Learned estimates of DFT results for known or invented materials.

1. a-SiO2/ZrO_x/a-HfO2 (3.6×10¹⁴ Zr atoms/cm² in the interlayer): ML-r²SCAN (remark: a learned potential made the glass; this method failed a lab check; the HfO2 is largely crystalline) change in threshold voltage -0.091 V
2. BiO6ScTl2 (#146): ML-r²SCAN predicted E_gap 1.23 eV
3. Bi17Se3O34 (P1): ML-HSE06, on the structure from r2SCAN+U high-frequency dielectric constant 5.06
4. Zn3CrN4 (Pmn21), (010) surface, from the bulk band edges: ML-r²SCAN E_vac − E_VBM 5.42 eV
5. amorphous ZrO2/FeSr interface: ML-r²SCAN (remark: a learned potential made the glass) unrelaxed W_ad 2.68 J m-2
6. Si0.92Al0.08O1.96 glass: ML-HSE06 (remark: a learned potential made the glass) predicted E_gap (incl. tail states) 6.26 eV
7. B6O18Ra7Zr (#148), Ho dopant on a Ra site (HoRa): ML-r2SCAN with HSE06 band edges (remark: further charges may be stable; 4f levels left out) transition level ε(+1/0) measured from the VBM 4.53 eV
8. ordered Hf0.75Ti0.25O2 (#121), (112) slab: ML-r²SCAN surface energy γ 1.44 J m-2